Estimates, from a fitted model

# ML-estimated refractive index n; ML-estimated bulk modulus B [GPa]; ML-estimated θ_D [K]; ML-estimated room-temperature thermal conductivity [W m⁻¹ K⁻¹]
TaAg<sub>3</sub>Se<sub>4</sub>: 2.4, 22, 141, 1.0
AlTlTe<sub>2</sub>: 3.3, 23, 153, 0.61
Ca<sub>0.2635</sub>Zn<sub>0.0465</sub>Sr<sub>0.38</sub>Ba<sub>0.31</sub>F<sub>2</sub>: 1.5, 64, 346, 1.6
KHf<sub>2</sub>MnF<sub>11</sub>: 1.4, 59, 306, 1.5
CsGdSe<sub>2</sub>: 2.4, 37, 195, 1.4
IrI4 (iridium tetraiodide): 3.0, 19, 115, 1.3
CdFe<sub>2</sub>S<sub>4</sub> (Fd-3m): 3.0, 63, 271, 4.0
GdYO<sub>3</sub>: 2.0, 140, 438, 2.9
TbCr3B4O12 (C2/c): 2.0, 190, 664, 6.6
(NH<sub>4</sub>)<sub>2</sub>GeCl<sub>6</sub>: 1.6, 13, 243, 1.2
Tl1.4Na0.6SiF6: 1.5, 27, 209, 0.76
K2RbAlF6: 1.4, 39, 333, 1.5
Na<sub>6</sub>MnAlBr<sub>3</sub>Cl<sub>8</sub>: 1.6, 22, 222, 0.77
RbIn<sub>2</sub>Te<sub>3</sub>I: 2.5, 14, 125, 0.48
Al<sub>4</sub>PbO<sub>7</sub>: 1.8, 90, 456, 3.8
KEr(WO<sub>4</sub>)<sub>2</sub>: 2.0, 110, 316, 2.9